Working with tetragonal MgSb2 (space group I4122, no. 98)? Remember its ML-estimated dielectric constant ε_∞ is 13.8.